Estimates from a network trained on simulations for known or invented materials (not simulated directly).

SrHg2Te3 (Cmc21), (010) surface, from the bulk band edges by ML-r2SCAN+rVV10 -> VBM depth below vacuum 5.26 eV